BaAgTeF (P4/nmm) by ML-r2SCAN -> me* along c 0.51 m₀
CaMg3Cl8 (P-1) by ML-r2SCAN+U+rVV10 -> phonon cut-off frequency ν_max 378 cm-1
TlLa3O6 (R-3) by ML-r2SCAN shifted to the HSE06 gap -> n(589 nm) 2.09
Y4TeAl7 (P-31m) by ML-r2SCAN -> r.m.s. Fermi speed 4.08 ×10⁵ m/s
Zn3Ir7Rh14 (P-6m2) by ML-r2SCAN -> E 342 GPa
RbSbS2 (P-1), Sb antisite on the S site by ML-r2SCAN+rVV10 with HSE06 band edges (remark: further charges may be stable) -> donor level (0/1+) below Ec 1.51 eV
Y5Al9 (P2) by ML-r2SCAN -> elastic constant C13 42 GPa
CaNi4O5 (P3m1) by ML-r2SCAN -> max. thickness-mode k² 1.88 %